Estimates, from a fitted model

For each compound: ML-estimated static dielectric constant; ML-estimated atomic volume [Å³ per atom]
K2Li14Hf3O14 | 12 10.4
Sr3Ta2ZnO9 | 32 12.9
ScAgI4O12 | 13 15.2
Sr₀.₂₅Ca₀.₇₅Ti₂PbO₆ | 360 12.0
TeSe₂ | 22 28
BaSc₂Ga₂O₇ | 16 13.0
Hf₀.₈₅Ti₀.₁₅PbO₃ | 110 14.0
Sr₃GeO₅ | 13 15.1
LiScCu₂Sb₄S₁₀ | 31 22
Sr₅Gd₈Zn₄O₂₁ | 20 13.9
SmZrAsO₆ (Pnma) | 16 13.1
RbNiAs3H8O13 | 6.0 11.5
Ba₂Mg₀.₉₁Zn₀.₀₉WO₆ | 19 13.3
ordered CaZr₀.₅Ti₀.₅PbO₅ | 39 12.8
ordered Mg₀.₃₇₅Zn₀.₆₂₅O | 7.5 11.9
InClO | 9 19.0